Surrogate-model predictions

surrogate r2SCAN+rVV10 predicts that I4/mmm Ca₄Bi₂O(001) with a P6₃/mmc TiSe(101̄0) overlayer (remark: this method failed a lab check: work of separation) has a work of separation of 0.43 J/m².

surrogate r2SCAN+rVV10 predicts that R-3m Ca2Pt3O8(0001) on R-3 MgPSe3(0001) has a work of separation of 0.36 J/m².

surrogate r2SCAN+rVV10 predicts that I4₁/amd WB(001) with a Pbcn FeAl₃Si₂(001) overlayer has a work of separation of 3.2 J/m².

surrogate r2SCAN+rVV10 predicts that P6₃/mmc YSF(0001) with an I4̄2m Ag₂BaGeS₄(100) overlayer has a work of separation of 0.58 J/m².